# A fitted model's guesses for real and hypothetical materials (not calculations)

Formula	Functional	Minimum distance across the interface d_min [Å]
trigonal SiO2 (10-10) on a tetragonal Ca4As2O (001) substrate	ML-r²SCAN+rVV10	2.17